MgAs2O6 [P-31m]; ML-r²SCAN+U and HSE06; electronic part of the relative permittivity (εel) 3.34